Machine-learning estimates, not calculations

Calculations on a SrHfO3 (001) (Pnma)/VFeSb (110) (F-43m) junction with ML-predicted r²SCAN+rVV10 yield a work of interfacial separation of 2.19 J/m².
With ML-predicted r²SCAN+rVV10, we obtain for a Tl (0001) (P6_3/mmc)/NbIr3 (111) (Pm-3m) junction a work of interfacial separation of 2.32 J/m².
With ML-predicted r²SCAN+rVV10, we obtain for a Mo2GaC (10-12) (P6_3/mmc)/MoSi2 (101) (I4/mmm) junction a work of interfacial separation of 2.76 J/m².
With ML-predicted r²SCAN+rVV10, we obtain for a ThNi2 (0001) (P6/mmm)/Ca3V2O8 (100) (C2/m) junction (remark: this method failed a lab check: work of separation) a work of interfacial separation of 1.29 J/m².